Calculated results with some random noise added

With approximate HSE06, we obtain for a single O interstitial with one O atom in an interstitial position as its nearest neighbour in bixbyite In2O3 (space group Ia-3) a reaction energy gain for O_i(-2) + O_i(0) → O_i–O_i(-2) of 0.75 eV.

Calculations on the Sc_Hf-Sc_Hf complex in polar orthorhombic HfO2 with approximate HSE06 (remark: the host may rearrange around Sc_Hf–Sc_Hf(+1); the host may rearrange around Sc_Hf(+1)) yield a binding energy when E_F lies at the host's own trapped hole's level of 0.77 eV.

Calculations on an extra H atom between lattice sites directly beside the Si-on-Al substitution in zinc-blende AlAs (space group F-43m) with approximate HSE06 yield an energy lowering upon pairing, Si_Al(+1) + H_i(-1) → Si_Al–H_i(0) of 0.52 eV.

With approximate HSE06, we obtain for a complex of Ti replacing a Si atom and a N vacancy in β-Si3N4 a binding energy (positive if they attract) (Ti_Si(0) + v_N(0) → Ti_Si–v_N(0)) of 2 eV.

Calculations on the nearest-neighbour pair of F on the O sublattice and F on the O sublattice in zircon, ZrSiO4 with approximate HSE06 (remark: the host may rearrange around F_O(-1)) yield a binding energy associated with F_O(-1) + F_O(-1) → F_O–F_O(-2) of -0.15 eV.

Calculations on C on S's site next to Ti on Mo's site in molybdenite (MoS2) (space group P63/mmc) with approximate HSE06 yield a binding energy (positive if they attract) (Fermi level at the valence band's top) of 0.29 eV.

Calculations on Ti on the Ga sublattice in the first coordination shell of one O atom in an interstitial position in β-Ga2O3 with approximate HSE06 yield an equilibrium binding energy at the conduction band's bottom of 0.98 eV.

With approximate HSE06, we obtain for the first-neighbour pair formed by the In-on-Si substitution and one Te atom in place of a host Si atom in silicon a binding energy associated with In_Si(-1) + Te_Si(+2) → In_Si–Te_Si(+1) of 1.75 eV.

Calculations on the N_C-P_C pair in diamond with approximate HSE06 yield a binding energy (positive if they attract) (N_C(+1) + P_C(+1) → N_C–P_C(+2)) of -0.47 eV.

With approximate HSE06, we obtain for a complex of a C_O substitution and Zr at a Si site in alpha-quartz SiO2 (remark: C_O–Zr_Si(-2) has rearranged away from the named sites) a binding energy of the complex formed via C_O(-2) + Zr_Si(0) → C_O–Zr_Si(-2) of 1.04 eV.

Calculations on the Ti_Al-H_i complex in wurtzite AlN (space group P63mc) with approximate HSE06 yield an association energy for Ti_Al(0) + H_i(-1) → Ti_Al–H_i(-1) of 0.7 eV.

Calculations on a H atom at an interstitial site beside a H atom at an interstitial site in 2H-WSe2 with approximate HSE06 yield a complex binding energy, H_i(0) + H_i(0) → H_i–H_i(0) of 1.81 eV.

With approximate HSE06, we obtain for C on Ga's site next to Si on Ga's site in hexagonal GaN a neutral binding energy of 0.43 eV.

Calculations on a complex of substitutional silicon on the hafnium sublattice and silicon at a hafnium site in HfZrO4 (space group Pc) (an ordered alloy) with approximate HSE06 (remark: some electrons of Si_Hf–Si_Hf(-2) may be the host's own) yield a binding energy (positive if they attract) (Si_Hf(-1) + Si_Hf(-1) → Si_Hf–Si_Hf(-2)) of 1.03 eV.

With approximate HSE06, we obtain for In on Sn's site next to K on Sn's site in α-SnO (space group P4/nmm) a binding energy (positive if they attract) (In_Sn(-1) + K_Sn(-1) → In_Sn–K_Sn(-2)) of -0.54 eV.

With approximate HSE06, we obtain for the nearest-neighbour pair of a single Sr atom replacing Zr and Ge occupying one Zr site in monoclinic ZrO2 (space group P21/c) a complex binding energy for total charge -4 of -0.85 eV.